README: all listed values are machine-learned estimates of what the stated method would give and should not be cited as calculations or measurements. Some random noise has been added.

The total cluster binding energy for the Se2Te2V cluster in silicon (remark: all defects neutral), according to ML-HSE06, is 10.80 eV.
With exchange and correlation described by ML-HSE06, the full dissociation energy (cost of separating the cluster into a vacancy and individual dopants, all neutral) for the vacancy-dopant cluster BeCV in Si is 2.2 eV.
[ML-HSE06] The binding energy (separated minus paired, all defects neutral) for a complex of an interstitial Co atom and an interstitial N atom at nearest-neighbour separation in Ge is 2.1 eV.
If you need the total binding energy for a vacant site bordered by one Al and two Se in substitutional positions in Ge (Fd-3m) (remark: all defects neutral), ML-HSE06 gives 5.0 eV.
Checked the ML-HSE06 incremental interstitial binding energy for the Au interstitial added to a dopant-vacancy complex of composition P4V in Si (remark: all defects neutral) and got 4.1 eV.
What does ML-HSE06 give for the defect-pair binding energy (all species neutral, positive for attraction) of SiGe (F-43m) with substitutional Zr on the Si site sitting right next to one O atom in an interstitial position? 0.9 eV.
